# Approximate values from a learned model (not first-principles results)

[ML-r2SCAN meta-GGA] Fe2Co2NiRhAl2 in P-4m2: formation energy = -0.5 eV/atom
[ML-r2SCAN meta-GGA] Ta3Cu2Ir15 in R-3m: formation energy = -0.4 eV/atom